Learned estimates of DFT results for possibly hypothetical materials

| crystal | symmetry | system | method | remark | result |
|---|---|---|---|---|---|
| Ca4SnSe5 | I4, no. 79 | (112) slab | ML-r2SCAN+rVV10 | - | γ_surf 0.6 J m⁻² |
| Co5Si4 | P41212, no. 92 | (110) slab | ML-r2SCAN | - | E_ads of NH3 (r2SCAN) -1.0 eV |
| cubic ScPd3(110)/monoclinic As2Te3(100) stack | - | - | ML-r2SCAN+rVV10 with HSE06 band edges | this method failed a lab check | Φ_Bn 0.3 eV |
| interface of β-(AlxGa1−x)2O3 (x = 0.375) with β-AlxIn1−xGaO3 (x = 0.5), coherently strained to (−201)-oriented β-Al0.5Ga1.5O3 | - | - | an ML model of a dielectric-dependent hybrid + spin-orbit coupling | this method failed a lab check | E_c(β-Al0.5In0.5GaO3) - E_c(β-Al0.75Ga1.25O3) -0.6 eV |
| largely disordered Os3Ir electrode on a-ZrO2 | - | - | ML-r2SCAN | a learned potential made the glass | unrelaxed work of separation 2.0 J m⁻² |
| Sr3Zn10In6Ag16 | C2/m | - | ML-r2SCAN | - | K_0 74 GPa |
| C16H13NO7Zn | P-1, no. 2 | - | ML-r2SCAN+rVV10 | - | enthalpy of formation -0.4 eV atom⁻¹ |
| ε-ZnO2H2(001) covered by InSe(0001) [P-6m2], coincidence cell 2 | - | - | ML-r2SCAN+rVV10 | this method failed a lab check | work per unit area to separate the interface into two free surfaces 0.3 J m⁻² |